# ML estimates (not first-principles results)

| Crystal | Space group | Functional | Crystal binding energy relative to isolated atoms [eV atom⁻¹] |
|---|---|---|---|
| CaLa3Al3Pd8 | P-1 | ML-DFT-r2SCAN | 4.71 |
| ScTm3P | Pmn21 | ML-DFT-r2SCAN | 4.80 |
| Pd24Ru16O5 | P-3m1 | ML-DFT-r2SCAN | 4.85 |
| Ca4Al15N20 | R-3m | ML-DFT-r2SCAN | 5.46 |
| LiInOF2 | P321 | ML-r2SCAN+rVV10 | 4.41 |
| InGa5N6 | P3m1 | ML-DFT-r2SCAN | 4.30 |
| ScAg2Si2 | P4/nmm | ML-DFT-r2SCAN | 3.96 |
| Mg4NiPt2Ag | R-3m | ML-DFT-r2SCAN | 3.74 |